Formula	Symmetry	Case	Functional	Result
Li6Ca5Si3Te2O18	#57	-	ML-r2SCAN meta-GGA	isotopically pure average lattice thermal conductivity at 300 K (r2SCAN, BTE) 2.3 W/(m K)
BeAl2Si2O8	P21/c	-	ML-r2SCAN meta-GGA	isotopically pure average lattice thermal conductivity at 300 K (r2SCAN, BTE) 17 W/(m K)
BeGeN2	Pmc21	temperature: 300	ML-r2SCAN meta-GGA	isotopically pure average lattice thermal conductivity at 300 K (r2SCAN, BTE) 119 W/(m K)
Be2CdS3	#9	temperature: 300	ML-r2SCAN meta-GGA	isotopically pure average lattice thermal conductivity at 300 K (r2SCAN, BTE) 11 W/(m K)
Li2Gd3BiSO11	I-42m	-	ML-r2SCAN meta-GGA	isotopically pure average lattice thermal conductivity at 300 K (r2SCAN, BTE) 2.4 W/(m K)
Ca4MnO6	#167	-	ML-r2SCAN meta-GGA	isotopically pure average lattice thermal conductivity at 300 K (r2SCAN, BTE) 5 W/(m K)
Bi(SO3)Cl	#19	evaluated at temperature T = 300 K	ML-r2SCAN meta-GGA	k_L (no isotope scattering) 0.8 W/(m K)
MgFeRhO4	#91	evaluated at temperature T = 300 K	ML-r²SCAN+U	k_L (no isotope scattering) 31 W/(m K)
Zn2Al2S5	#1	evaluated at temperature T = 300 K	ML-r²SCAN+rVV10	k_L (no isotope scattering) 11 W/(m K)
YScTa2O8	#1	evaluated at temperature T = 300 K	ML-r2SCAN meta-GGA	k_L (no isotope scattering) 4 W/(m K)
Cd3Zn12VSe16	#2	-	ML-r²SCAN+rVV10	isotopically pure average lattice thermal conductivity at 300 K (r2SCAN, BTE) 6 W/(m K)
CeIn3SnGe2Te6Se5	P21	temperature: 300	ML-r²SCAN+rVV10	isotopically pure average lattice thermal conductivity at 300 K (r2SCAN, BTE) 0.6 W/(m K)
Mg2Si2AsP3	C2	temperature: 300	ML-r2SCAN meta-GGA	isotopically pure average lattice thermal conductivity at 300 K (r2SCAN, BTE) 20 W/(m K)
ordered ZnGe0.5Sn0.5N2	#4	evaluated at temperature T = 300 K	ML-r2SCAN meta-GGA	k_L (no isotope scattering) 45 W/(m K)
Ce3CuSnS7	#173	temperature: 300	ML-r2SCAN meta-GGA	isotopically pure average lattice thermal conductivity at 300 K (r2SCAN, BTE) 1.4 W/(m K)
CsGa3Se5	P21/c	temperature: 300	ML-r2SCAN meta-GGA	isotopically pure average lattice thermal conductivity at 300 K (r2SCAN, BTE) 0.5 W/(m K)
CsLaZnSe3	#63	-	ML-r²SCAN+rVV10	isotopically pure average lattice thermal conductivity at 300 K (r2SCAN, BTE) 1.1 W/(m K)
Fr3KPt2BiSb3	#31	temperature: 300	ML-r2SCAN meta-GGA	isotopically pure average lattice thermal conductivity at 300 K (r2SCAN, BTE) 0.26 W/(m K)
AgAlTe2	#33	temperature: 300	ML-r2SCAN meta-GGA	isotopically pure average lattice thermal conductivity at 300 K (r2SCAN, BTE) 1.4 W/(m K)
RbDyZnSe3	#63	evaluated at temperature T = 300 K	ML-r²SCAN+rVV10	k_L (no isotope scattering) 1.6 W/(m K)
CsHg2AlTe4	I222	-	ML-r2SCAN meta-GGA	isotopically pure average lattice thermal conductivity at 300 K (r2SCAN, BTE) 0.4 W/(m K)
ScGaTiO5	Pnma	temperature: 300	ML-r2SCAN meta-GGA	isotopically pure average lattice thermal conductivity at 300 K (r2SCAN, BTE) 6 W/(m K)
TlZn4AgTeSe5	#4	-	ML-r²SCAN+rVV10	isotopically pure average lattice thermal conductivity at 300 K (r2SCAN, BTE) 1.7 W/(m K)
CaGa9ZrO15(BO3)	#176	-	ML-r2SCAN meta-GGA	isotopically pure average lattice thermal conductivity at 300 K (r2SCAN, BTE) 3.2 W/(m K)
BaCa5Se9	#12	evaluated at temperature T = 300 K	ML-r²SCAN+rVV10	k_L (no isotope scattering) 1.7 W/(m K)
Y8Sc18AlN27	#156	evaluated at temperature T = 300 K	ML-r2SCAN meta-GGA	k_L (no isotope scattering) 10 W/(m K)
Cs2CdSnTe4	I-42m	temperature: 300	ML-r²SCAN+rVV10	isotopically pure average lattice thermal conductivity at 300 K (r2SCAN, BTE) 0.9 W/(m K)
Dy3SbSe6	#12	temperature: 300	ML-r²SCAN+rVV10	isotopically pure average lattice thermal conductivity at 300 K (r2SCAN, BTE) 1.6 W/(m K)
SiAsSe	#2	-	ML-r²SCAN+rVV10	isotopically pure average lattice thermal conductivity at 300 K (r2SCAN, BTE) 7 W/(m K)
Cs2NaScSb2	#72	temperature: 300	ML-r²SCAN+rVV10	isotopically pure average lattice thermal conductivity at 300 K (r2SCAN, BTE) 1.3 W/(m K)
AgAsS2	R-3	at 300 K	ML-r2SCAN meta-GGA	k_L (no isotope scattering) 0.6 W/(m K)
Lu2UO6	#2	-	ML-r2SCAN meta-GGA	isotopically pure average lattice thermal conductivity at 300 K (r2SCAN, BTE) 5 W/(m K)